Estimates for ideal, clean interfaces

According to ML-predicted r²SCAN+rVV10, hexagonal Ti(0001) on tetragonal FeNi(101) has a work of separation of 4.84 J/m².
At the ML-predicted r²SCAN+rVV10 level, fcc Pt(100) on orthorhombic TiSi(001) shows a work of separation of 4.88 J/m².